Machine-learning estimates, not calculations

ML-predicted HSE06 run on alpha-GaN, Hf substituting for Ga paired with a vacancy on the Ga site finished: fixed-charge binding energy for Hf_Ga(+1) + v_Ga(-2) → Hf_Ga–v_Ga(-1) = 1.49 eV
ML-estimated HSE06 hybrid DFT run on 4H-SiC, pair made of a substitutional Cl impurity at the C site and vanadium at an interstitial site finished: E_bind (energy cost of separating the pair) for neutral defects = 1.83 eV